Estimated by a model fitted to DFT

compound & space group & system & method & result \\
\hline
monoclinic HfO2 & - & Na substituting for Hf paired with an O atom at an interstitial site & ML-HSE06 & binding energy of the complex formed via Na_Hf(-1) + O_i(+1) → Na_Hf–O_i(0) 1.81 eV \\
wurtzite BeO & P63mc & first-neighbour pair formed by a single H interstitial and an interstitial Na atom & ML-estimated HSE06 & binding energy (positive if they attract) (Fermi level at the valence band's top) -0.66 eV \\
crystalline InGaZnO4, with Ga and Zn ordered in rows & - & La on Ga's site next to interstitial O & ML-HSE06 & binding energy (positive if they attract) (Fermi level at the conduction band's bottom) 0.72 eV \\
rutile SnO2 & - & Mg replacing a Sn atom next to interstitial H & ML-HSE06 & reaction energy gain for Mg_Sn(-1) + H_i(+1) → Mg_Sn–H_i(0) 1.06 eV \\